Values estimated by a neural network for materials that may not exist (not first-principles results):

compound  functional  result
In₀.₂₅Al₀.₀₆₂₅Ga₀.₆₈₇₅Sb–AlSb heterointerface grown on InP(001)  ML-HSE06+SOC  estimated band gap Eg of AlSb 1.08 eV
In₀.₈₁₂₅Ga₀.₁₈₇₅As–GaAs₀.₃₁₂₅Sb₀.₆₈₇₅ heterointerface grown on InP(001)  ML-HSE06+SOC  estimated band gap Eg of GaAs₀.₃₁₂₅Sb₀.₆₈₇₅ 0.634 eV
Ge0.875Sn0.125/Si0.875Ge0.125 on Si0.3125Ge0.6875(001)  ML-HSE06+SOC  estimated band gap Eg of Si₀.₈₇₅Ge₀.₁₂₅ 0.70 eV
In0.6875Al0.3125As0.5625P0.4375/In0.25Al0.75As on GaAs(001)  ML-HSE06+SOC  estimated band gap Eg of In₀.₂₅Al₀.₇₅As 1.78 eV
In₀.₁₈₇₅Al₀.₄₃₇₅Ga₀.₃₇₅As–GaAs heterointerface grown on GaAs₀.₆₂₅Sb₀.₃₇₅(001)  ML-HSE06+SOC  estimated band gap Eg of GaAs 0.84 eV
InP/In0.9375Al0.0625As on InAs(001)  ML-HSE06+SOC  estimated band gap Eg of In₀.₉₃₇₅Al₀.₀₆₂₅As 0.404 eV
Si0.34375Ge0.65625/Si0.75Ge0.25 on GaAs(110)  ML-HSE06+SOC  estimated band gap Eg of Si₀.₇₅Ge₀.₂₅ 0.89 eV
In₀.₅Al₀.₁₈₇₅Ga₀.₃₁₂₅As–In₀.₅Ga₀.₅As heterointerface grown on InP(001)  ML-HSE06+SOC  estimated band gap Eg of In₀.₅Ga₀.₅As 0.65 eV